Properties predicted by machine learning for real and hypothetical materials (not first-principles results):

At the ML-r²SCAN level, the (211) facet of Ra₂B₂O₅ (space group P2₁/c) (from the bulk band edges) shows a VBM depth below vacuum of 4.7 eV.
According to ML-r²SCAN, the Si(100)/YH₂ interface, with interfacial P has an interfacial energy γ of 0.1 J/m^2.
At the ML-HSE06 level, Rb₈Mg₃Co₂O₈ (space group C2/c) shows a predicted band gap Eg of 2.6 eV.
According to ML-r²SCAN, La5ZrMn2Tl3Pt3 (space group Pca21) has a predicted band gap Eg of 0.0 eV.
According to ML-r2SCAN+rVV10, amorphous BaSiMgBOx (Ba:Si:Mg:B = 42:30:21:7) (remark: a learned potential made the glass) has a tensile modulus of 55 GPa.
According to ML-r2SCAN+rVV10, amorphous silicon titanium oxide (Ti/(Si+Ti) = 0.43) (remark: a learned potential made the glass) has a formation energy E_f of -3.1 eV atom⁻¹.
At the ML-RPBE level, the (001) surface of HfNb4C4 (space group I4/m) shows a H adsorption energy (RPBE) of -0.6 eV.
According to ML-r²SCAN, largely disordered Tc3Nb on amorphous Al2O3 with 7 O/nm² between them (remark: a learned potential made the glass) has an unrelaxed work of adhesion of 2.3 J/m^2.
According to ML-GGA-PBEsol, the (014) facet of ordered TiGe₀.₂₅Si₀.₇₅ (space group P2₁/m) has an E_vac − EF of 4.4 eV.
According to ML-r2SCAN with hybrid band edges, amorphous Mg0.8Al0.2O1.1 on 4H-SiC (remark: a learned potential made the glass; this method failed a lab check) has a CBO (Mg₀.₈Al₀.₂O₁.₁ relative to 4H-SiC) of 0.1 eV.
According to ML-r²SCAN, the (110) surface of SrFe2Ga2 (space group I4/mmm) has an E_vac − EF of 3.4 eV.
According to ML-HSE06 + spin-orbit coupling, the interface of In₀.₉₃₇₅Al₀.₀₆₂₅As₀.₈₇₅Sb₀.₁₂₅ with In₀.₆₂₅Al₀.₃₇₅As₀.₂₅P₀.₇₅, strained to In₀.₃₇₅Al₀.₆₂₅Sb (001) (remark: this method failed a lab check) has a VBO (In₀.₉₃₇₅Al₀.₀₆₂₅As₀.₈₇₅Sb₀.₁₂₅ relative to In₀.₆₂₅Al₀.₃₇₅As₀.₂₅P₀.₇₅) of 0.2 eV.
At the ML-r2SCAN+rVV10 level, PtTe(0001) [R3̄m] on a Cu₂CdSnS₄(001) [I4̄2m] substrate (remark: this method failed a lab check) shows a work of separation per unit area of 0.5 J/m^2.
According to ML-r2SCAN+rVV10 with HSE06 band edges, the C(0001) [P6₃/mmc]/MgAl₂O₄(111) [Fd3̄m] interface (remark: this method failed a lab check) has an electron barrier height of 5.4 eV.
According to ML-r2SCAN with HSE06 band edges, a Li atom occupying a Mg lattice site in ordered Mg₀.₁₂₅Zn₀.₈₇₅O (space group Cm) (at the chemical potential limit most favorable to the defect) (remark: further charges may be stable) has a formation energy ΔEf with the Fermi level at the center of the bandgap of 0.7 eV.
According to ML-r²SCAN, the InAlAs₂(001)/Ni₄B₃ interface has an interfacial energy γ of 1.3 J/m^2.
At the ML-r²SCAN level, the (201̄) facet of Pt₃GeCa₅ (space group P2/m) shows a surface energy γ of 0.7 J/m^2.
At the ML-r²SCAN level, the (112̄0) facet of AgCuAl₂O₄ (space group P6̄m2) (from the bulk band edges) shows a VBM depth below vacuum of 4.5 eV.
According to ML-r2SCAN+rVV10, the interface between Cu(111) and Pt₂Si(100) (remark: this method failed a lab check) has an interface separation energy of 3.2 J/m^2.
According to ML-r²SCAN, TiAl₁₂ (space group Imma) has a bulk modulus B of 93 GPa.
According to ML-r²SCAN, LiGaSi₂O₆ (space group P3̄1m) (remark: without LO-TO splitting) has a highest optical phonon frequency at Γ of 1031 1/cm.
At the ML-HSE06 + spin-orbit coupling level, the interface of AlSb with InAlSb (18.75% In), strained to InAs (001) (remark: this method failed a lab check) shows a VBO (AlSb relative to In₀.₁₈₇₅Al₀.₈₁₂₅Sb) of -0.1 eV.
At the ML-r2SCAN+rVV10 level, amorphous Ge33S42Te25 (remark: a learned potential made the glass) shows a tensile modulus of 20 GPa.
At the ML-r2SCAN+U level, Sr₄O₇ (space group P1) shows a hole eff. mass of 5 m₀.
According to ML-r²SCAN, amorphous Zn45Si33In22 oxide (remark: a learned potential made the glass) has a static relative permittivity εr of 10.
At the ML-HSE06 level, N on Sc's site in Sr9Ca3Sc8N16 (space group P1) (remark: further charges may be stable) shows an ε(0/−) − Ev of 1.6 eV.
At the ML-r²SCAN level, KTbP₂O₇·2H₂O (space group P2₁/c) shows a hole eff. mass of 18 m₀.
At the ML-GGA-PBEsol level, the (010) surface of V6Ga2C (space group Immm) shows a surface energy γ of 2.6 J/m^2.
According to ML-r²SCAN, the (104) facet of Na₅Ca₃SbN (space group P4mm) has a r²SCAN ΔE_ads(F) of -3.0 eV.
According to ML-r²SCAN, Li₂ZnHfO₄ (space group Pmn2₁) has a high-frequency dielectric constant of 3.3.
At the ML-RPBE level, the (221) surface of BaO (space group P42/mnm) shows a Cl adsorption energy (RPBE) of -1.0 eV.
According to ML-r2SCAN+rVV10, Fm-3m Al(110) on Fm-3m ZrO2(110) (remark: this method failed a lab check) has a work of separation per unit area of 1.5 J/m^2.